Surrogate-model predictions for possibly hypothetical materials (not simulated directly).

Task: estimate the ML-r2SCAN+rVV10 result for the (130) surface plane of orthorhombic Ba<sub>2</sub>CdAs<sub>2</sub> in Ibam.
Answer: IP 2.87 eV

Q: What does ML-DFT-HSE06 give for the (210) surface plane of beta-SrNH (from the bulk band edges)?
A: The IP is 3.94 eV.